Surrogate-model predictions for known or invented materials (not calculations):

crystal	space group	theory	589 nm birefringence
Ca2CrFeSe4	P2/m	ML-r²SCAN+U shifted to the HSE06 gap	0.3
C12H14AgF6N6As	C2/c	ML-r²SCAN+rVV10 shifted to the HSE06 gap	0.3